Surrogate-model predictions

CoAl(110) on B-ended ZrB2(0001) (aluminium diboride structure) | surrogate r2SCAN+rVV10 (remark: this method has passed no lab check, and failed one on pairs that react) | work of separation 4.73 J/m²
GeSe(100) (Pnma)/MgSb2O6(100) (P42/mnm) | surrogate r2SCAN+rVV10 | work of separation 0.41 J/m²
NdZn(110) (Pm-3m)/SmRh(110) (Pm-3m) | surrogate r2SCAN+rVV10 | work of separation 2.31 J/m²
P4/mmm CoPt(100) on P21 Te2O5(001) | surrogate r2SCAN+rVV10 (remark: this method failed a lab check: work of separation) | work of separation 1.82 J/m²
ZrRu(100) (Pm-3m)/Cu2HgSiSe4(010) (Pmn21) | surrogate r2SCAN+rVV10 (remark: this method failed a lab check: work of separation) | work of separation 2.54 J/m²
Zn(10-10) (P63/mmc)/TbHg(111) (Pm-3m) | surrogate r2SCAN+rVV10 | work of separation 2.01 J/m²
NbN(10-12) (P-6m2)/V3Si(100) (Pm-3n) | surrogate r2SCAN+rVV10 | work of separation 4.02 J/m²
Im-3m K(100) on Fd-3m TiW(111) [bcc (111)] | surrogate r2SCAN+rVV10 | work of separation 0.85 J/m²
WSi-terminated W5Si3-type W5Si3(110)–Sr(001) interface | surrogate r2SCAN+rVV10 (remark: this method has passed no lab check, and failed one on pairs that react) | work of separation 1.94 J/m²
Fe2P-type Pd2Si(0001)–Hf(0001) interface | surrogate r2SCAN+rVV10 (remark: this method has passed no lab check, and failed one on pairs that react) | work of separation 4 J/m²
Pm-3m LaZn(110) on R-3c Ni3C(10-14) | surrogate r2SCAN+rVV10 | work of separation 3.5 J/m²
P-3m1 MgBe2N2(10-11) on C2/c SrAl4O7(100) | surrogate r2SCAN+rVV10 | work of separation 0.74 J/m²
Co2AlSi2(11-20) (P-3m1)/Li(100) (Im-3m) | surrogate r2SCAN+rVV10 | work of separation 2.01 J/m²
Sr2Si(010) (Pnma)/In6S7(001) (P21/m) | surrogate r2SCAN+rVV10 | work of separation 1.63 J/m²
NbAu2(11-20) (P6/mmm)/PbI2(0001) (P63mc) [4H polytype] | surrogate r2SCAN+rVV10 (remark: this method failed a lab check: work of separation) | work of separation 0.63 J/m²
Ni2In3(10-10) (P-3m1)/SrY2O4(100) (Pnma) | surrogate r2SCAN+rVV10 (remark: this method failed a lab check: work of separation) | work of separation 0.88 J/m²
Mg(10-10) (P63/mmc)/ZnV2O6(10-1) (C2/m) | surrogate r2SCAN+rVV10 (remark: this method failed a lab check: work of separation) | work of separation 2.28 J/m²
W(111) (Im-3m)/MgSe(100) (Fm-3m) | surrogate r2SCAN+rVV10 (remark: this method failed a lab check: work of separation) | work of separation 1.82 J/m²
Rh2P(100) (Fm-3m)/KGa3(112) (I-4m2) | surrogate r2SCAN+rVV10 (remark: this method failed a lab check: work of separation) | work of separation 3.52 J/m²
SnO2-terminated cubic perovskite-type BaSnO3(001)–CuZn(110) interface | surrogate r2SCAN+rVV10 (remark: this method failed a lab check: a work of adhesion's change between two substrates) | work of separation 1.51 J/m²
SnO2(100) (P42/mnm)/ThCu2P2(0001) (P-3m1) | surrogate r2SCAN+rVV10 | work of separation 0.69 J/m²
Fd-3m SrPd2(111) on Fm-3m SrF2(111) | surrogate r2SCAN+rVV10 (remark: this method failed a lab check: work of separation) | work of separation 0.52 J/m²
LaYO3(001) (Pnma)/SrHCl(001) (P4/nmm) | surrogate r2SCAN+rVV10 | work of separation 0.39 J/m²
YGe3(001) (Cmcm)/BaNb7O9(001) (P4/mmm) | surrogate r2SCAN+rVV10 | work of separation 1.11 J/m²